entry: Gd0.85FeBi0.15O3 | ML-estimated energy gap | 2.08 eV
entry: CoCs2S2 | ML-estimated energy gap | 1.67 eV